The numbers that follow are not calculations or measurements: all are machine-learned estimates of what the specified method would give. Some random noise has been added.

The entry for the niobium-germanium (A15)/SiGe (110) heterointerface hosting one Nb atom in an interstitial position (remark: an idealized interface) records the estimated r2SCAN meta-GGA best-site segregation energy as about -2.5 eV.
Estimated r2SCAN meta-GGA bulk-to-interface segregation energy for an interstitial Li atom in the interfacial region of iron tetraboride/SiGe (100) (remark: an idealized interface): -0.5 eV.
Modelling an interface between zinc (hcp) and silicon (100) containing a single Sc interstitial (remark: an idealized interface) with estimated r2SCAN meta-GGA, one finds that the interfacial segregation energy (energy at the preferred interface site, taking the semiconductor interior as zero) is about -2.1 eV.
The estimated r2SCAN meta-GGA data give the interface segregation energy for a substitutional P atom at the interface of silicon (111) with an overlayer of ytterbium (fcc) (remark: an idealized interface) as -0.8 eV.
Evaluating the segregation energy (energy change on moving the dopant from inside the semiconductor to its most stable interface site) for the vanadium digermanide/silicon (110) interface with Nb at an interstitial site (remark: an idealized interface) with estimated r2SCAN meta-GGA gives about -2.5 eV.
Modelling a single Zn atom replacing Si at the interface that silicon (100) forms with amorphous yttrium oxide (remark: an idealized interface; a learned potential made the glass) with estimated r2SCAN meta-GGA, one finds that the best-site segregation energy (interface minus semiconductor interior) is about 0.2 eV.
Within estimated r2SCAN meta-GGA, the interfacial segregation energy (energy at the preferred interface site, taking the semiconductor interior as zero) for one Be atom in place of a host Si atom at the interface of Zr₅Ge₃ on silicon (110) (remark: an idealized interface) comes to about -2.1 eV.
Q: What is the estimated r2SCAN meta-GGA interfacial segregation energy (energy at the preferred interface site, taking the semiconductor interior as zero) for the vanadium/silicon (110) heterointerface hosting an interstitial Cr atom (remark: an idealized interface)? A: -2.8 eV.
Going by estimated r2SCAN meta-GGA, the dopant segregation energy (positive if the dopant prefers the semiconductor interior to every interface site) for the Mn_i defect at the SiGe (100) face beneath a layer of Gd₃Si₅ (remark: an idealized interface) should be -2.89 eV.
Using estimated r2SCAN meta-GGA, we find that the best-site segregation energy for the Pt₂Ge (Fe2P type)/silicon (111) heterointerface hosting an interstitial Hf atom (remark: an idealized interface) is -2.80 eV.
The interface segregation energy obtained with estimated r2SCAN meta-GGA for one Cr atom in an interstitial position at the junction of YZn₃ (relaxed from COD 2106397) and silicon (110) (remark: an idealized interface) is about -1.8 eV.
This section concerns an interface between zirconium monogermanide (FeB type) and SiGe (100) containing Li at an interstitial site (remark: an idealized interface), whose dopant segregation energy (best interface site relative to the semiconductor interior, negative if the interface is preferred) in estimated r2SCAN meta-GGA is about -1.0 eV.
Our estimated r2SCAN meta-GGA estimate of the segregation energy per atom (most stable interface position minus a position inside the semiconductor) for the nickel germanide/silicon (111) interface with the N_i defect (remark: an idealized interface) is -1.43 eV.
Next is a single S interstitial in the interfacial region of LaPd₃/silicon (100) (remark: an idealized interface), where estimated r2SCAN meta-GGA puts the interface segregation energy (lowest-energy interface site minus semiconductor bulk site) at -2.7 eV.
[estimated r2SCAN meta-GGA] The interface segregation energy (referenced to the dopant inside the semiconductor, negative if the best interface site attracts it) for the HfGe/silicon (111) heterointerface hosting the B-on-Si substitution (remark: an idealized interface) is -1.2 eV.
Based on estimated r2SCAN meta-GGA, the dopant segregation energy for one Zn atom in an interstitial position where Be₅Au meets silicon (100) (remark: an idealized interface) is estimated at about -2.3 eV.
Using estimated r2SCAN meta-GGA, we find that the interface segregation energy for an interstitial Li atom at the buried interface of erbium-covered silicon (111) (remark: an idealized interface) is -0.1 eV.
